Output of a DFT surrogate for real and hypothetical materials:

1. rhombohedral MgTiO$_{3}$(10-14)/cubic GaAs(110) heterojunction: ML-r2SCAN+rVV10 with HSE06 band edges valence band offset E$_{v}$(MgTiO$_{3}$) − E$_{v}$(GaAs) -3.88 eV
2. Sc$_{7}$Se$_{4}$S$_{4}$ (I4/mmm): ML-r²SCAN estimated energy gap 0.00 eV
3. InAlSb2 (P-4m2), Mn on Al's site: ML-HSE06 (remark: further charges may be stable) E(0/-1) - E$_{VBM}$ 0.06 eV
4. film of Ru on 4H-SiC(0001): ML-r²SCAN specific interfacial energy 1.29 J/m2
5. film of TiSe on Si(001), with C segregated at the interface: ML-r2SCAN with HSE06 band edges (remark: this method failed a lab check) E$_{c}$ − E$_{F}$ at the interface 0.52 eV
6. Al$_{37}$Si$_{29}$Ta$_{19}$Co$_{15}$ metallic glass: ML-r²SCAN (remark: a learned potential made the glass; the modulus is about 15% above a fully relaxed glass's) modulus of elasticity in tension 163 GPa
7. YNi on AlGaAs2(001): ML-r2SCAN with HSE06 band edges (remark: this method failed a lab check) E$_{c}$ − E$_{F}$ at the interface 0.56 eV
8. La2MnAuN (P4/mmm), (111) surface: ML-r²SCAN vacuum work function 2.97 eV